Estimated by a model fitted to DFT

According to surrogate HSE06, a vacancy of Ga next to interstitial N in wurtzite GaN (remark: shallow levels aren't counted) has a ε(-1/-2) above the valence band maximum of 2.63 eV. According to estimated HSE06, the N_O-Co_i complex in corundum (Al2O3) (remark: shallow levels aren't counted) has a ε(+1/0) above the valence band maximum of 4.3 eV. According to ML-estimated HSE06, lithium in place of one titanium atom beside boron in place of one titanium atom in rutile (TiO2) (remark: shallow levels aren't counted) has a transition level for -2/-4 relative to the VBM of 1.06 eV. According to estimated HSE06, an O interstitial beside C substituting for O in bixbyite In2O3 in Ia-3 (remark: shallow levels aren't counted) has a +5/+4 charge-state transition energy above the VBM of 0.57 eV.